| Compound | Symmetry | Case | Theory | Remark | Result |
|---|---|---|---|---|---|
| In2GeTe4 | Pnma | (301) surface, from the bulk band edges | ML-DFT-HSE06 | - | ionization energy 5.2 eV |
| LaGa3CoB | P6/mmm | - | ML-DFT-r2SCAN | - | G 69 GPa |
| CuZn(110)/lanthanum scandate (010) (orthorhombic perovskite structure) interface | - | - | ML-r2SCAN+rVV10 with HSE06 band edges | - | Schottky barrier Φ_n 3.0 eV |
| Ti3Fe2Ru(100) | P4/mmm, tetragonal | - | ML-DFT-r2SCAN | - | surface energy σ 2.9 J m-2 |
| Ba4Pd2Zn3 | C2/m, monoclinic | - | ML-DFT-r2SCAN | - | estimated energy band gap 0.0 eV |
| HfSi2O6 | C2/c | (110) surface, from the bulk band edges | ML-DFT-HSE06 | - | ionization energy 8.2 eV |
| amorphous Er0.5Mg0.5O0.91N0.23/gallium nitride heterojunction | - | - | ML-r2SCAN with hybrid band edges | a learned potential made the glass; this method failed a lab check; 4f levels left out | electron barrier from GaN into Er0.5Mg0.5O0.91N0.23 0.8 eV |
| NbTa gate electrode on amorphous hafnium oxide | - | - | ML-DFT-r2SCAN | a learned potential made the glass; this method failed a lab check | effective metal work function 3.7 eV |